According to ML-DFT (r2SCAN), ThCoN3 [C2/m] (at 300 K) has a phonon thermal conductivity of 4.0 W m⁻¹ K⁻¹.
At the ML-DFT (r2SCAN) level, AgC5O3NH4S [C2] (at 300 K) shows a phonon thermal conductivity of 1.12 W m⁻¹ K⁻¹.
At the ML-DFT (r2SCAN) level, AgAlCr<sub>4</sub>Se<sub>8</sub> [F-43m, #216] (temperature: 300 K) shows a phonon thermal conductivity of 5.7 W m⁻¹ K⁻¹.
According to ML-r2SCAN+U, CsMnF<sub>3</sub> [Pm-3m, #221] (temperature: 300 K) has a phonon thermal conductivity of 3.01 W m⁻¹ K⁻¹.
At the ML-DFT (r2SCAN) level, TiPtSn [F-43m] (at 300 K) shows a phonon thermal conductivity of 18.1 W m⁻¹ K⁻¹.
At the ML-r2SCAN+rVV10 level, Cs<sub>3</sub>K<sub>3</sub>RbTlSe<sub>4</sub>O<sub>12</sub> [P-4m2, #115] (temperature: 300 K) shows a phonon thermal conductivity of 0.55 W m⁻¹ K⁻¹.
According to ML-r2SCAN+U, Ca<sub>2</sub>Ta<sub>2</sub>VO<sub>8</sub> [C2/c, #15] (temperature: 300 K) has a phonon thermal conductivity of 3.02 W m⁻¹ K⁻¹.
According to ML-r2SCAN+rVV10, NaCdAs [Pnma] (at 300 K) has a phonon thermal conductivity of 1.36 W m⁻¹ K⁻¹.
At the ML-r2SCAN+U level, Mg7NiMn6O14 [P4mm] (at 300 K) shows a phonon thermal conductivity of 14.0 W m⁻¹ K⁻¹.
According to ML-r2SCAN+rVV10, K<sub>8</sub>SnSb<sub>4</sub> [Fd-3m, #227] (temperature: 300 K) has a phonon thermal conductivity of 0.85 W m⁻¹ K⁻¹.
At the ML-DFT (r2SCAN) level, Lu<sub>2</sub>SnO<sub>5</sub> [C2/c, #15] (temperature: 300 K) shows a phonon thermal conductivity of 5.8 W m⁻¹ K⁻¹.
According to ML-DFT (r2SCAN), SrSnRhO<sub>6</sub> [P-31c, #163] (temperature: 300 K) has a phonon thermal conductivity of 5.0 W m⁻¹ K⁻¹.
According to ML-r2SCAN+rVV10, Sc2HfGe7Te12 [I-4] (at 300 K) has a phonon thermal conductivity of 1.01 W m⁻¹ K⁻¹.
According to ML-DFT (r2SCAN), Zn<sub>3</sub>HgSe<sub>4</sub> [P-43m, #215] (temperature: 300 K) has a phonon thermal conductivity of 2.61 W m⁻¹ K⁻¹.
According to ML-r2SCAN+rVV10, BaCuInS<sub>3</sub> [Pmn2<sub>1</sub>, #31] (temperature: 300 K) has a phonon thermal conductivity of 1.57 W m⁻¹ K⁻¹.
According to ML-r2SCAN+U, Sr2Mo3O8 [P63mc] (at 300 K) has a phonon thermal conductivity of 4.1 W m⁻¹ K⁻¹.
At the ML-r2SCAN+rVV10 level, BaTiZnS4 [C2/m] (at 300 K) shows a phonon thermal conductivity of 1.34 W m⁻¹ K⁻¹.
At the ML-r2SCAN+rVV10 level, Sr2AlSbO5 [Cmc21] (at 300 K) shows a phonon thermal conductivity of 2.77 W m⁻¹ K⁻¹.
At the ML-DFT (r2SCAN) level, HfSnO<sub>4</sub> [Cmmm, #65] (temperature: 300 K) shows a phonon thermal conductivity of 34.0 W m⁻¹ K⁻¹.
According to ML-DFT (r2SCAN), CsCuO<sub>2</sub> [Cmcm, #63] (temperature: 300 K) has a phonon thermal conductivity of 5.1 W m⁻¹ K⁻¹.
According to ML-DFT (r2SCAN), CuInSeS [I2<sub>1</sub>2<sub>1</sub>2<sub>1</sub>, #24] (temperature: 300 K) has a phonon thermal conductivity of 6.2 W m⁻¹ K⁻¹.
According to ML-r2SCAN+rVV10, NiAl2Se4 [I-42m] (at 300 K) has a phonon thermal conductivity of 10.3 W m⁻¹ K⁻¹.
At the ML-DFT (r2SCAN) level, CdScCrS4 [Imma] (at 300 K) shows a phonon thermal conductivity of 7.9 W m⁻¹ K⁻¹.
According to ML-DFT (r2SCAN), KRbSn<sub>8</sub>N<sub>6</sub>O<sub>24</sub> [Cm, #8] (temperature: 300 K) has a phonon thermal conductivity of 0.81 W m⁻¹ K⁻¹.
At the ML-DFT (r2SCAN) level, SrTaF<sub>7</sub> [P-1, #2] (temperature: 300 K) shows a phonon thermal conductivity of 1.00 W m⁻¹ K⁻¹.
At the ML-r2SCAN+U level, AsFe2O5 [Pnma] (at 300 K) shows a phonon thermal conductivity of 3.9 W m⁻¹ K⁻¹.
At the ML-r2SCAN+rVV10 level, NaHBrCl [Cm, #8] (temperature: 300 K) shows a phonon thermal conductivity of 1.15 W m⁻¹ K⁻¹.
At the ML-r2SCAN+U level, Sr<sub>4</sub>NiO<sub>6</sub> [R-3c, #167] (temperature: 300 K) shows a phonon thermal conductivity of 4.4 W m⁻¹ K⁻¹.
According to ML-DFT (r2SCAN), ReTeSe [F-43m] (at 300 K) has a phonon thermal conductivity of 9.9 W m⁻¹ K⁻¹.
At the ML-DFT (r2SCAN) level, Ca<sub>11</sub>SnAs<sub>2</sub>S<sub>10</sub> [P2<sub>1</sub>/m, #11] (temperature: 300 K) shows a phonon thermal conductivity of 3.7 W m⁻¹ K⁻¹.
According to ML-DFT (r2SCAN), Sr<sub>2</sub>Ga<sub>2</sub>O<sub>5</sub> [Ima2, #46] (temperature: 300 K) has a phonon thermal conductivity of 2.91 W m⁻¹ K⁻¹.
At the ML-DFT (r2SCAN) level, Ca<sub>2</sub>ZnWO<sub>6</sub> [P2<sub>1</sub>/c, #14] (temperature: 300 K) shows a phonon thermal conductivity of 3.6 W m⁻¹ K⁻¹.